Properties predicted by machine learning for real and hypothetical materials:

According to ML-r²SCAN+rVV10, KAs(001) (P2₁2₁2₁)/Y₂Si₂O₇(010) (C2/m), fit 3 (remark: this method failed a lab check) has a work per unit area to separate the interface into two free surfaces of 0.95 J m⁻². According to ML-r²SCAN+rVV10, Pnma CaSnO3(010) on P4/nmm PaAs2(001) (remark: this method failed a lab check) has a work per unit area to separate the interface into two free surfaces of 1.81 J m⁻². At the ML-r²SCAN+rVV10 level, BaTiO₃(110) (P4mm)/SiS₂(010) (Ibam), fit 4 (remark: this method failed a lab check) shows a work per unit area to separate the interface into two free surfaces of 0.30 J m⁻². At the ML-r²SCAN+rVV10 level, KZnF₃(100) (Pm3̄m)/Hf(0001) (P6₃/mmc) (remark: this method failed a lab check) shows a work per unit area to separate the interface into two free surfaces of 2.57 J m⁻². At the ML-r²SCAN+rVV10 level, CaMoO₄(001) (I4₁/a)/InP(110) (F4̄3m) (remark: this method failed a lab check) shows a work per unit area to separate the interface into two free surfaces of 0.46 J m⁻². At the ML-r²SCAN+rVV10 level, ZrO₂(001) (P4₂/nmc)/CaTe(100) (Fm3̄m) (remark: this method failed a lab check) shows a work per unit area to separate the interface into two free surfaces of 0.63 J m⁻². At the ML-r²SCAN+rVV10 level, MgF₂(101) (P4₂/mnm)/GdAlO₃(001) (Pnma) (remark: this method failed a lab check) shows a work per unit area to separate the interface into two free surfaces of 2.08 J m⁻². At the ML-r²SCAN+rVV10 level, Ag(110) (Fm3̄m)/GeSb₂Te₄(0001) (R3̄m) (remark: this method failed a lab check) shows a work per unit area to separate the interface into two free surfaces of 0.89 J m⁻². According to ML-r²SCAN+rVV10, KMgF₃(100) (Pm3̄m)/RbLaS₂(101̄4) (R3̄m) (remark: this method failed a lab check) has a work per unit area to separate the interface into two free surfaces of 0.73 J m⁻². At the ML-r²SCAN+rVV10 level, LiI(100) (Fm3̄m)/RbLaO₂(101̄4) (R3̄m) (remark: this method failed a lab check) shows a work per unit area to separate the interface into two free surfaces of 0.51 J m⁻². At the ML-r²SCAN+rVV10 level, As₂Te₃(100) (C2/m)/La₂O₂Se(0001) (P3̄m1), fit 3 (remark: this method failed a lab check) shows a work per unit area to separate the interface into two free surfaces of 0.31 J m⁻². According to ML-r²SCAN+rVV10, Ta₃Al₂C(100) (P4₁32)/InAs(110) (F4̄3m) (remark: this method failed a lab check) has a work per unit area to separate the interface into two free surfaces of 2.07 J m⁻². According to ML-r²SCAN+rVV10, V₂O₅(001) (P2₁/m)/Ge(110) (Fd3̄m) (remark: this method failed a lab check) has a work per unit area to separate the interface into two free surfaces of 1.19 J m⁻². According to ML-r²SCAN+rVV10, F-43m BN(110) on I-42d AgGaSe2(103) (remark: this method failed a lab check) has a work per unit area to separate the interface into two free surfaces of 0.46 J m⁻². At the ML-r²SCAN+rVV10 level, SrMg₂As₂(0001) (P3̄m1)/Pd₃B(110) (Pnma) (remark: this method failed a lab check) shows a work per unit area to separate the interface into two free surfaces of 2.13 J m⁻². According to ML-r²SCAN+rVV10, ThGe(100) (Fm3̄m)/Mg₂NF(001) (I4₁/amd) (remark: this method failed a lab check) has a work per unit area to separate the interface into two free surfaces of 1.03 J m⁻². At the ML-r²SCAN+rVV10 level, K₂PdCl₄(100) (P4/mmm)/WS₂(0001) (P6₃/mmc) (remark: this method failed a lab check) shows a work per unit area to separate the interface into two free surfaces of 0.17 J m⁻². At the ML-r²SCAN+rVV10 level, CuAl₂(110) (I4/mcm)/TiTe₂(0001) (P3̄m1) (remark: this method failed a lab check) shows a work per unit area to separate the interface into two free surfaces of 0.72 J m⁻². At the ML-r²SCAN+rVV10 level, ThRh₃(110) (Pm3̄m)/Sb₂Te₂Se(0001) (R3̄m) (remark: this method failed a lab check) shows a work per unit area to separate the interface into two free surfaces of 2.39 J m⁻². At the ML-r²SCAN+rVV10 level, Co₂Si(100) (Pnma)/PtTe(0001) (R3̄m), fit 2 (remark: this method failed a lab check) shows a work per unit area to separate the interface into two free surfaces of 2.29 J m⁻². At the ML-r²SCAN+rVV10 level, CaP(101̄0) (P6̄2m)/CdCl₂(0001) (R3̄m) (remark: this method failed a lab check) shows a work per unit area to separate the interface into two free surfaces of 0.57 J m⁻². According to ML-r²SCAN+rVV10, Ni₃Sn₄(100) (C2/m)/NbPd₃(001) (I4/mmm) (remark: this method failed a lab check) has a work per unit area to separate the interface into two free surfaces of 3.65 J m⁻². According to ML-r²SCAN+rVV10, Ba₂Bi₂O₅(100) (P2₁/c)/In(001) (I4/mmm) (remark: this method failed a lab check) has a work per unit area to separate the interface into two free surfaces of 0.65 J m⁻². At the ML-r²SCAN+rVV10 level, F-43m GaSb(100) on Fm-3m TiC(100) (remark: this method failed a lab check) shows a work per unit area to separate the interface into two free surfaces of 1.28 J m⁻².